Compound; Symmetry; Theory; Remark; top zone-centre optical mode [1/cm]
Ca4S3; I-43d; ML-r²SCAN; without LO-TO splitting; 271
CrHoO6Rh; C2/c; ML-r²SCAN+U; without LO-TO splitting; 706
AlO5ScTi; Pnma; ML-r²SCAN; without LO-TO splitting; 909
YBiIn2As4; P2/m; ML-r²SCAN+rVV10; without LO-TO splitting; 195
Sr4MgTe5; P-1; ML-r²SCAN+rVV10; without LO-TO splitting; 180
CsO5SbV; Pnma; ML-r²SCAN+U; without LO-TO splitting; 960
N3PZn2; Cmc21; ML-HSEsol; without LO-TO splitting; 1001
Ac5Ir2O12; C2/m; ML-r²SCAN; without LO-TO splitting; 659
CaCO3; Pnma; ML-r²SCAN; without LO-TO splitting; 1534
Ti2Ru3Ge2; R3m; ML-r²SCAN; without LO-TO splitting; 288
LaNb2O8Y; P4/nmm; ML-r²SCAN; without LO-TO splitting; 849
AlAs3Ga2Ge24; R3m; ML-r²SCAN; without LO-TO splitting; 341